ZrBi [I41md]
functional: ML-DFT-r2SCAN
remark: probably metallic, and in good metals electrons carry most of the heat
minimum lattice thermal conductivity: 0.545 W m-1 K-1

Ba4Mg3Cu2 [No. 12]
functional: ML-DFT-r2SCAN
remark: probably metallic, and in good metals electrons carry most of the heat
minimum lattice thermal conductivity: 0.289 W m-1 K-1

Sr10In2H27Pd13 [No. 12]
functional: ML-DFT-r2SCAN
remark: probably metallic, and in good metals electrons carry most of the heat
minimum lattice thermal conductivity: 0.828 W m-1 K-1

Ca4GeP4 [No. 218]
functional: ML-DFT-r2SCAN
minimum lattice thermal conductivity: 0.90 W m-1 K-1

Gd4AsC3 [No. 221]
functional: ML-r2SCAN+rVV10
remark: probably metallic, and in good metals electrons carry most of the heat
minimum lattice thermal conductivity: 0.830 W m-1 K-1

Nb4SiC2 [P63/mmc]
functional: ML-DFT-r2SCAN
remark: probably metallic, and in good metals electrons carry most of the heat
minimum lattice thermal conductivity: 1.42 W m-1 K-1

BaMgPt2In [No. 119]
functional: ML-DFT-r2SCAN
remark: probably metallic, and in good metals electrons carry most of the heat
minimum lattice thermal conductivity: 0.456 W m-1 K-1

AgCuTiS4 [No. 24]
functional: ML-DFT-r2SCAN
remark: probably metallic, and in good metals electrons carry most of the heat
minimum lattice thermal conductivity: 0.698 W m-1 K-1